# Output of a DFT surrogate for materials that may not exist (not calculations)

We ran ML-HSE06 on orthorhombic Ni6SbSe4 (No. 63) and found that its predicted band gap is 0.00 eV.
We ran ML-DD-r2SCANH with spin-orbit coupling on tetragonal Cd2HfO4 (No. 91) and found that its predicted band gap is 4.14 eV.
We ran ML-HSE06 on triclinic C6H2P2S2 (No. 2) and found that its predicted band gap is 2.83 eV.
When monoclinic Ba6Sr12In5Pd10 (No. 4) is calculated with ML-HSE06, the predicted band gap is 0.00 eV.